Estimates, from a fitted model

# ML-estimated E_g [eV]
SbTeP: 0.74
CuGa0.6Al0.4S2: 2.80
Na2SrSnO4: 3.97
Cs6Pt3Cl16: 2.20
K₀.₉₇Li₀.₀₃NdTe₂O₆: 3.62
Al₀.₇₅La₀.₂₅HO₂: 6.46
Mn0.2Zn0.8F2: 6.78
In₁.₉₆La₀.₀₄Te₃: 1.08
K₃.₆Li₀.₄HgHS₄O₀.₅: 2.30
Rb₂NaYCl₆: 6.77
K₃GdB₂O₆: 5.13
CaZrO₀.₂S₂.₈: 2.23
AgFeSeO: 0.69
NbPTe₂O₈: 3.42
KAs(SO₄)₂: 5.40
Ga0.99In0.01P: 2.26